All results below come from a machine-learned surrogate that estimates what the named method would give; none is a calculation or measurement. Some random noise has been added.

As for bismuth (0001) deposited over 11.6 atoms of F per square nanometre on polar orthorhombic hafnia-structured hafnium oxide (110) (remark: not checked against measurements), the work of adhesion (energy per area to part the interface into relaxed surfaces, leaving the impurity where the energy is lower) with surrogate DFT (r2SCAN) comes out at 1.4 J m-2.
The surrogate hybrid DFT (HSE06) E_b (neutral pair from neutral constituents, energy cost of separating the pair) for the silver-chromium pair (Ag_i–Cr_Al) in rhombohedral perovskite lanthanum aluminum oxide is about 0.3 eV.
The binding energy of the complex (> 0 is attractive) for neutral pair from neutral constituents that surrogate hybrid DFT (HSE06) assigns to a N-for-Si substitution complexed with Mn in an interstitial position (N(Si)–Mnᵢ) in zinc-blende SiGe (No. 216, ordered alloy) is about 2.1 eV.
Within the surrogate hybrid DFT (HSE06) approximation, the pair binding energy (neutral charge states, negative if unbound) for the 1NN complex of Nb on the Mo sublattice with Zn on the Mo sublattice in monolayer molybdenum diselenide takes the value about 0.7 eV.
Entry for one S atom in an interstitial position at the junction of palladium (fcc) and SiGe (110) (remark: an idealized interface): surrogate DFT (r2SCAN) segregation energy per atom (most stable interface position minus a position inside the semiconductor) = -1.6 eV.
Checked the surrogate hybrid DFT (HSE06) association energy (neutral defects, positive if bound) for a pair made of Mg on a lattice site and Pt at an interstitial site in Ge and got 1.9 eV.
For the binding energy (positive if they attract) (between neutral defects) for the Br<sub>Si</sub>-Ag<sub>Ge</sub> complex in zincblende Si<sub>0.5</sub>Ge<sub>0.5</sub> (chemically ordered alloy), the surrogate hybrid DFT (HSE06) value is 2.6 eV.
For the solute segregation energy (energy with the dopant at its preferred interface site less that with it in the semiconductor) of the Ti2In5/SiGe (100) heterointerface hosting one C atom in an interstitial position (remark: an idealized interface), surrogate DFT (r2SCAN) yields about -2.97 eV.
Surrogate hybrid DFT (HSE06) | Zn on Ga's site next to interstitial Sc in β-Ga2O3 (C2/m) | binding energy of the complex (neutral pair from neutral constituents, > 0 is attractive) | about 4.9 eV
Method: surrogate hybrid DFT (HSE06); property: E_bind (neutral defects, energy cost of separating the pair); structure: the Fe(Si)–Mn(i) center in Si-I; value: 2.1 eV.
The table lists the surrogate DFT (r2SCAN) relaxed separation work for a film of molybdenum (110) on titanium nitride (110) with H at a coverage of 0.23 ML at the interface (remark: not checked against measurements) as 3.13 J m-2.
Checked the surrogate r²SCAN+rVV10 separation energy per unit area (after relaxation, impurity kept on the side that minimizes the energy) for a layer of palladium (111) on a substrate of baddeleyite-structured zirconia (111) with a sheet density of 5.1e14 N atoms per cm² sandwiched between them (remark: this method failed a lab check: a work of adhesion's change between two substrates) and got 0.9 J m-2.
For the Br_O-Br_O complex in theta-aluminum(III) oxide, the binding energy (neutral defects, energy cost of separating the pair) at the surrogate hybrid DFT (HSE06) level of theory is -1.9 eV.
In this work, the interfacial dopant segregation energy for the Cl_i defect in the interfacial region of vanadium digermanide/SiGe (110) (remark: an idealized interface) at the surrogate DFT (r2SCAN) level is about -2.4 eV.
Applied to tin (100) on lithium phosphate (110) with a sheet density of 8.7e14 Mg atoms per cm² between them (remark: not checked against measurements), surrogate DFT (r2SCAN) gives the work of separation as about 0.5 J m-2.
Result for a defect pair of substitutional Br on the Te site and substitutional Ge on the Cd site (Br_Te–Ge_Cd) in CdTe (cadmium(II) telluride), surrogate hybrid DFT (HSE06) level, pair binding energy for neutral pair from neutral constituents (isolated defects minus complex): about 0.7 eV.
Applied to the Si–Nb complex (Si_F–Nb_i) in cubic CaF2, surrogate hybrid DFT (HSE06) gives the pair binding energy (energy released on pairing) for neutral pair from neutral constituents as 3.6 eV.
For Sb on Ce's site next to Si on O's site in ceria (CeO2) (Fm-3m), we find the surrogate hybrid DFT (HSE06) binding energy (positive if they attract) (between neutral defects) to be about 3.1 eV.
